ML-r²SCAN gives Rb3Zn2Co4Rh18 [#186] a shear modulus of 40.7 GPa.

an ML model of a dielectric-dependent hybrid+SOC gives PbHfO3/KNbO3 on Sr0.5Ca0.5HfO3(001) (remark: this method failed a lab check) a hole barrier from the first layer into the second of 0.61 eV.

ML-r²SCAN+rVV10 with HSE06 band edges gives a Nb (100) contact to 1L-MoSe2 (remark: this method failed a lab check) an electron barrier of 0.76 eV.

ML-PBEsol gives Pb3RuO7 [#65] an estimated band gap of 0.00 eV.

ML-r²SCAN+rVV10 gives the (100) facet of SiBiSe [#12] an ionization energy of 4.60 eV.

ML-HSE06 predicts that the (20-1) facet of Ca2ZrO4 [#12] (from the bulk band edges) has an ionization energy of 5.62 eV.

ML-r²SCAN+rVV10 predicts that P63/mmc CuScO2(11-20) on Fd-3m LaPt2(100), fit 2 (remark: this method failed a lab check) has a work of separation of 2.13 J/m².

ML-r²SCAN gives Mo at infinite dilution in platinum [#225] a heat of solution from its element of -1.81 eV.

ML-r²SCAN+rVV10 with HSE06 band edges gives monolayer ZrS3 on VS2 (remark: this method failed a lab check) an electron barrier of 0.95 eV.

ML-r²SCAN+rVV10 with HSE06 band edges gives a Nb (100) contact to 1L-MoSSe (S side down) (remark: this method failed a lab check) an electron barrier of 0.85 eV.

ML-r²SCAN predicts that the (110) surface of Fe4SnSb2 [I4/mcm] has a work function of 4.73 eV.

ML-r²SCAN predicts that La3Ag2In [#164] has an estimated band gap of 0.00 eV.

ML-HSE06 gives KZn4SbN2 [#166] an estimated band gap of 0.03 eV.

ML-r²SCAN+rVV10 with HSE06 band edges gives Pm-3n Nb3Sn(100) on Fm-3m Li2S(111) (remark: this method failed a lab check) an electron barrier of 1.17 eV.

ML-r²SCAN predicts that the PdSn4–AlSb (001) interface has an interface energy of 0.44 J/m².

ML-r²SCAN+rVV10 predicts that rhombohedral B6As (10-11)/tetragonal InGaAs2 (112) [zincblende (110)] (remark: this method failed a lab check) has a work of separation of 1.99 J/m².

ML-r²SCAN gives the C49-TiSi2–AlGaSb2 (110) interface an interface energy of 1.14 J/m².

ML-r²SCAN gives the (10-1) facet of AuLaIn2O6 [#14] a surface energy of 1.07 J/m2.

ML-r²SCAN+rVV10 gives a film of Al (001) on B-terminated ZrB2 (0001) (remark: this method failed a lab check) a work of separation of 3.80 J/m².

ML-r²SCAN with HSE06's shift predicts that 85.3GeO2–13.2ZnO–1.5K2O glass (mol%) (remark: a learned potential made the glass; this method failed a lab check) has an estimated Tauc gap of 4.28 eV.

ML-r²SCAN predicts that LiMgIrH6 [P-43m] (temperature: 300) has a mean lattice thermal conductivity with one isotope of each element at 300 K by the Boltzmann equation in r2SCAN of 3.8 W/(m K).

ML-r²SCAN predicts that the (001) surface of Zr3Ti2Si4Rh5 [P2/m] has a surface energy of 2.18 J/m2.

ML-r²SCAN gives Pd in the Ir matrix (T = 650 K) a free energy of segregation to grain boundaries of -0.34 eV.

ML-HSE06+SOC gives AlGaSb (Al fraction 0.75)/In0.375Ga0.625As0.125Sb0.875 on AlAs0.875Sb0.125(110) (remark: this method failed a lab check) an electron barrier from the first layer into the second of -0.10 eV.